Approximate values from a learned model for materials that may not exist (not simulated directly)

| formula | space group | case | functional | remark | result |
|---|---|---|---|---|---|
| film of A15 tungsten(100) on tetragonal calcium peroxide (001) | - | - | ML-r²SCAN+rVV10 with HSE06 band edges | this method failed a lab check | electron barrier 2.85 eV |
| Ni2Ga3 contact to zinc telluride (110) | - | - | ML-DFT (r2SCAN) | - | interface energy 1.17 J/m² |
| SiNb2O7 | P1 | - | ML-hybrid DFT (HSE06) | - | electronic permittivity 4.13 |
| CaMn2O4 | Pnma | (001) surface | ML-RPBE | - | adsorption energy of O by RPBE 1.55 eV |